Neural-network predictions for materials that may not exist (not calculations):

amorphous Y-Al-O (cation ratio Y:Al = 64:36)
functional: ML-r²SCAN
remark: a learned potential made the glass
formation energy: -3.47 eV/atom

amorphous SiTiON (23.9 at.% Si, 11.8 at.% Ti, 50.2 at.% O and 14.1 at.% N)
functional: ML-r²SCAN
remark: a learned potential made the glass
formation energy: -2.47 eV/atom

amorphous Ge-S-Te (41 at.% S and 18 at.% Te, balance Ge)
functional: ML-r2SCAN+D3
remark: a learned potential made the glass
formation energy: -0.14 eV/atom

amorphous silicon scandium tantalum oxide (Si$_{0.64}$Sc$_{0.28}$Ta$_{0.08}$O$_{1.9}$)
functional: ML-r²SCAN
remark: a learned potential made the glass
formation energy: -3.10 eV/atom

amorphous Y-doped In$_2$O$_3$ (9 cation % Y)
functional: ML-r²SCAN
remark: a learned potential made the glass
formation energy: -2.01 eV/atom

amorphous Se-Sb-Ge-S (26 at.% Sb, 21 at.% Ge and 16 at.% S, balance Se)
functional: ML-r2SCAN+D3
remark: a learned potential made the glass
formation energy: -0.14 eV/atom

amorphous As-Ga-Sb-Si (15 at.% Ga, 9 at.% Sb and 3 at.% Si, balance As)
functional: ML-r2SCAN+D3
remark: a learned potential made the glass
formation energy: -0.18 eV/atom

amorphous silicon lanthanum magnesium oxide (Si$_{0.52}$La$_{0.4}$Mg$_{0.08}$O$_{1.72}$)
functional: ML-r²SCAN
remark: a learned potential made the glass
formation energy: -3.29 eV/atom

amorphous Si-Se-As (37 at.% Se and 23 at.% As, balance Si)
functional: ML-r2SCAN+D3
remark: a learned potential made the glass
formation energy: -0.19 eV/atom

amorphous germanium yttrium tantalum oxide (Ge$_{0.7}$Y$_{0.25}$Ta$_{0.05}$O$_{1.9}$)
functional: ML-r²SCAN
remark: a learned potential made the glass
formation energy: -2.51 eV/atom

amorphous Te-Ge (18 at.% Ge, balance Te)
functional: ML-r2SCAN+D3
remark: a learned potential made the glass
formation energy: 0.09 eV/atom

amorphous Si58La31Y11 oxynitride with 12% N
functional: ML-r²SCAN
remark: a learned potential made the glass
formation energy: -3.06 eV/atom

amorphous Se-Ge-Sb-Te (32 at.% Ge, 13 at.% Sb and 6 at.% Te, balance Se)
functional: ML-r2SCAN+D3
remark: a learned potential made the glass
formation energy: -0.13 eV/atom

amorphous silicon yttrium aluminum oxide (Si$_{0.59}$Y$_{0.22}$Al$_{0.19}$O$_{1.795}$)
functional: ML-r²SCAN
remark: a learned potential made the glass
formation energy: -3.14 eV/atom

amorphous silicon lanthanum oxide (Si$_{0.68}$La$_{0.32}$O$_{1.84}$)
functional: ML-r²SCAN
remark: a learned potential made the glass
formation energy: -3.19 eV/atom

amorphous As57Y34Ti9 oxide
functional: ML-r²SCAN
remark: a learned potential made the glass
formation energy: -2.64 eV/atom

amorphous silicon yttrium magnesium scandium oxide (Si$_{0.5}$Y$_{0.24}$Mg$_{0.17}$Sc$_{0.09}$O$_{1.665}$)
functional: ML-r²SCAN
remark: a learned potential made the glass
formation energy: -3.22 eV/atom

amorphous Te-Se-Ga-Ta (17 at.% Se, 6 at.% Ga and 5 at.% Ta, balance Te)
functional: ML-r2SCAN+D3
remark: a learned potential made the glass
formation energy: -0.04 eV/atom

amorphous As62Sr29Al9 oxide
functional: ML-r²SCAN
remark: a learned potential made the glass
formation energy: -2.37 eV/atom

amorphous SiLaTiON (19.1 at.% Si, 11.1 at.% La, 8 at.% Ti, 43.2 at.% O and 18.5 at.% N)
functional: ML-r²SCAN
remark: a learned potential made the glass
formation energy: -2.61 eV/atom

amorphous AlSiTiON (18.2 at.% Al, 13 at.% Si, 5.9 at.% Ti, 58.5 at.% O and 4.4 at.% N)
functional: ML-r²SCAN
remark: a learned potential made the glass
formation energy: -2.89 eV/atom

amorphous Zn57Mg43 oxynitride with 27% N
functional: ML-r²SCAN
remark: a learned potential made the glass
formation energy: -1.65 eV/atom

amorphous SiMgScON (17.8 at.% Si, 14.9 at.% Mg, 8.7 at.% Sc, 48.6 at.% O and 10 at.% N)
functional: ML-r²SCAN
remark: a learned potential made the glass
formation energy: -2.74 eV/atom

amorphous Si78La22 oxynitride with 37% N
functional: ML-r²SCAN
remark: a learned potential made the glass
formation energy: -2.35 eV/atom